Estimates, from a fitted model

Columns: ML-estimated Young's modulus [GPa]; ML-estimated atomic volume [Å³]; ML-estimated bulk modulus [GPa]
N₃Co₀.₉Si₁.₁ (space group P4/mbm) | 190 11.4 130
Ba₃Ge₂O₇ | 80 17.5 70
GdAsOs (space group P6₃/mmc) | 160 19.4 130
IrCoNi | 280 12.1 250
ScInCdGe | 90 20 74
CaAs2PdO7 | 80 13.5 64
Nb₃Ti₇P₇Br₃ (space group Fm-3m) | 170 16.6 110
Ta₂La₃O₆ | 180 14.9 150
In0.91TaNi0.09O4 | 210 11.9 200
LaHo2SbO7 | 210 13.7 160
RuTa₄C₃ | 380 12.3 300
Y₂Ba₃O₆ | 110 18.3 90
Mo₅Nb₃ | 250 16.4 230
Mn₃BN | 270 9.6 180
LiDyC | 110 15.4 78
Mn0.03Pt0.97 | 180 15.1 280
Ru₃Pd₅ | 260 14.2 230
Ti₅Ge₂C₃ | 300 12.6 180
Ir0.9Si0.1 (space group Fm-3m) | 390 13.9 350
ordered Al₀.₅Ga₀.₅Mo | 240 15.0 190
LaCoP3 | 170 17.5 120
Hf₃SiTe₄ | 90 25 59
Y0.98Ca0.02CrS3 | 110 18.7 90
FeTi₆SiC₄ | 320 11.7 190
Bi₂PdHo₆ | 77 27 62
Ga₄VCo₂ | 190 13.6 140
Hf₀.₇Ta₀.₃C₀.₉₄ | 490 12.1 270
Sc6Bi6SO21 | 110 13.8 100
Hf₀.₅₉Ni₂Sn₂.₄₁ | 150 17.6 120
SiTa3 | 270 16.7 210
Cr₂NbSbO₈ | 270 10.8 190
Ti₀.₃₆Ta₀.₄₃V₀.₂₁C₀.₈₅N₀.₁₅ | 450 10.7 260